ML-r²SCAN gives Ba₄Sc₂Si₂₉ (space group #146) an elastic shear modulus of 50 GPa.